Estimated by a model fitted to DFT

- SiTe2(0001)/BAs(111)B: surrogate r2SCAN+rVV10 (remark: this method failed a lab check: work of separation) separation work 1.03 J/m^2
- Fm-3m Pd(100) on R-3c Zr3O(10-11): surrogate r2SCAN+rVV10 separation work 4.73 J/m^2
- LaZn(111)/Al5C3N(0001): surrogate r2SCAN+rVV10 (remark: this method failed a lab check: work of separation) separation work 1.45 J/m^2
- I41md TaAs(001) on Pnma PdGe(111): surrogate r2SCAN+rVV10 separation work 3.31 J/m^2
- Rh(110)/WS2(0001): surrogate r2SCAN+rVV10 (remark: this method failed a lab check: work of separation) separation work 1.67 J/m^2
- CuAu(101) on LaInO3(001) (orthorhombic perovskite structure): surrogate r2SCAN+rVV10 (remark: this method failed a lab check: a work of adhesion's change between two substrates) ideal work of separation (W_sep) 1.12 J/m^2
- hexagonal Co(0001)/In(101): surrogate r2SCAN+rVV10 separation work 2.4 J/m^2
- ZrTe3(001)/Sn(101): surrogate r2SCAN+rVV10 separation work 0.59 J/m^2
- P42/mnm CoGa3(001) on Pm-3m PrHg(100): surrogate r2SCAN+rVV10 separation work 3.02 J/m^2
- Na(110)/MnSb(10-10): surrogate r2SCAN+rVV10 separation work 1.26 J/m^2
- RbSmSe2(10-11)/CaZn2As2(10-11): surrogate r2SCAN+rVV10 separation work 0.51 J/m^2
- YbSi2(11-20)/Mo3Al2C(100): surrogate r2SCAN+rVV10 separation work 2.88 J/m^2
- VN(100)/YCo5(10-10): surrogate r2SCAN+rVV10 separation work 2.46 J/m^2
- Y2BiO2(103)/Sr4As2O(101): surrogate r2SCAN+rVV10 (remark: this method failed a lab check: work of separation) separation work 0.77 J/m^2
- CoSn2(100)/CsICl2(01-12): surrogate r2SCAN+rVV10 (remark: this method failed a lab check: work of separation) separation work 0.32 J/m^2
- K2S(111)/cubic LaAlO3(110): surrogate r2SCAN+rVV10 separation work 0.37 J/m^2
- Pd3Te2(010)/ZrS3(001): surrogate r2SCAN+rVV10 (remark: this method failed a lab check: work of separation) separation work 0.61 J/m^2
- Ir(001) on Nb2O5(111) (B-type pentoxide structure): surrogate r2SCAN+rVV10 (remark: this method failed a lab check: a work of adhesion's change between two substrates) ideal work of separation (W_sep) 1.47 J/m^2
- Nb(110)/Ag2BaGeS4(110): surrogate r2SCAN+rVV10 (remark: this method failed a lab check: work of separation) separation work 2.26 J/m^2
- LiOH(001)/ScAlN2(010) [wurtzite (10-10)]: surrogate r2SCAN+rVV10 separation work 1.87 J/m^2
- P4/mmm PdHg(101) on Pc Ag2ZnSiS4(010): surrogate r2SCAN+rVV10 (remark: this method failed a lab check: work of separation) separation work 0.82 J/m^2
- Sc3InN(110)/V2AlC(10-10): surrogate r2SCAN+rVV10 separation work 2.32 J/m^2
- ZrGe(110)/Sc2C(01-11): surrogate r2SCAN+rVV10 separation work 2.22 J/m^2
- P63/mcm Hf5Ge3(10-10) on Cmcm ZrSi2(010): surrogate r2SCAN+rVV10 separation work 4.33 J/m^2